Machine-learning estimates

AgOCN (Cm); ML-r2SCAN; electronic permittivity by r2SCAN: 3.3
In₃O₄ (C2/c); ML-B3LYP; electronic permittivity: 4.7
Ca₂V₃CrO₁₁ (C2/c); ML-HSE06; electronic permittivity: 4.0
C₉H₁₁AlO₂Se (P1̄); ML-r2SCANh; electronic permittivity: 2.7
SrMg5Se6 (C2/m); ML-r2SCAN; electronic permittivity: 5.8
Sr₃MgTa₂O₉ (P3̄m1); ML-r2SCAN; electronic permittivity: 4.0
BaNa₆Pa₆Pb₂O₂₁ (P1̄); ML-r2SCAN and HSE06; electronic permittivity: 3.9
AlVO₄ (C222₁); ML-HSE06; electronic permittivity: 2.4